Rough figures, taken from calculations and perturbed at random

HfZrO4 [Pc], La_Hf-V_O complex, an ordered alloy | approximate HSE06 | binding energy (attraction positive) for La_Hf(-1) + v_O(-1) → La_Hf–v_O(-2): 0.58 eV
wurtzite GaN, interstitial Be next to Mg at a site normally held by Ga | approximate HSE06 | neutral-state association energy: 4.34 eV
hexagonal La2O3 [P-3m1], Y on La's site next to interstitial O | approximate HSE06 | E_B (neutral): 0.48 eV
monoclinic HfO2 [P21/c], Y at a site normally held by Hf directly beside S substituting for O | approximate HSE06 (remark: a level of S_O–Y_Hf may be missing) | ε(+3/+1) referenced to the valence band edge: 1.62 eV
monoclinic ZrO2, complex of the Sc_Zr substitutional defect and the O vacancy at nearest-neighbour separation | approximate HSE06 (remark: at or just beyond a band edge in HSE06) | transition level above valence band (-1/-2): 5.29 eV
diamond-cubic Ge [Fd-3m], S in place of one Ge atom next to substitutional Sn on the Ge sublattice | approximate HSE06 | binding energy of the pair in charge state +1: 0.1 eV
InGaZnO4 [P2/m], complex of tin at a gallium site and an extra, interstitial hydrogen atom, an ordered alloy | approximate HSE06 | binding energy (positive if they attract) (between neutral defects): -0.25 eV
α-quartz SiO2 [P3221], extra, interstitial sodium atom beside magnesium at a silicon site | approximate HSE06 (remark: the host may rearrange around Mg_Si(0)) | binding energy, neutral complex from neutral partners: 6.43 eV
zinc-blende GaAs, Se on As moving with a neighbouring V_As with charge +2 | approximate r2SCAN (remark: The guest and the vacancy have formal charges of one sign, so they may repel, and be kept together only by the definition) | migration barrier (in all three dimensions): 2.41 eV
bixbyite In2O3, interstitial As in charge state +5 | approximate r2SCAN (remark: r2SCAN's barrier changed by -0.31 eV from the smaller supercell to the larger, so it may not be converged in the cell's size; In r2SCAN a form with the displaced host atom further from the guest, or the host further rearranged, lies up to 0.2 eV below the lowest compact form) | long-range migration barrier (in all three dimensions): 1.32 eV
wurtzite AlN, 1NN complex of the Mg_Al substitutional defect with Li at a site normally held by Al | approximate HSE06 | association energy for Li_Al(-1) + Mg_Al(-1) → Li_Al–Mg_Al(-2): -0.39 eV
4H-SiC, complex of substitutional As on the Si site and Cl on the C sublattice at nearest-neighbour separation | approximate HSE06 | energy lowering upon pairing, As_Si(+1) + Cl_C(-1) + e⁻ → As_Si–Cl_C(-1): 1.89 eV